Estimates, from a fitted model

Columns: ML-estimated formation enthalpy per atom [eV/atom]; ML-estimated melting point T_m [kelvin]; ML-estimated Debye temperature [K]; ML-estimated shear modulus [GPa]; ML-estimated atomic volume [Å³]
Fe1.73Ga0.27O3 (R-3c), -1.77 1700 580 78 10.12
OsF4, -1.68 590 223 17.0 13.26
Hf9Ge4 (Cmcm), -0.72 2500 323 90 19.34
V2.82W0.18Sn, -0.18 1700 373 64 15.28
Mn17In4, -0.03 1400 338 55 14.77
Nb6Ni18Si6Ta16Zn3, -0.42 1900 353 105 14.19
Fe5O, -0.35 1500 356 53 11.51
HfB2F10, -3.40 530 275 16.6 12.92
KIF4, -2.00 530 180 8.6 18.49
Na5CrO4, -1.83 1400 436 28.3 13.87
NaAl, -0.06 770 331 15.6 22.8
CNi5, 0.01 1400 404 75 10.07
KLaP4C2O12, -2.40 1000 357 21.1 15.24
Ni2GeSe4, -0.38 1100 254 29.8 18.92
AlPd3, -0.67 1600 325 59 14.33
Eu4Mg9H26, -0.41 1000 456 32.0 11.28